A fitted model's guesses for possibly hypothetical materials (not first-principles results):

rhombohedral Bi3Mg2Ta3O14 (21-31) in R-3m, #166
functional: ML-r²SCAN
E_surf: 1.0 J/m²

monoclinic K2TlYO4 (100) in P2/m, #10
functional: ML-r²SCAN
E_surf: 0.6 J/m²

SrPu3VSi3Se12 in P1
functional: ML-r²SCAN
enthalpy of formation: -1.3 eV atom⁻¹

monoclinic SrY3Ti4O12 in Pm, #6, neutral v_O defect, O-rich limit
functional: ML-r²SCAN
formation energy E_f: 6.5 eV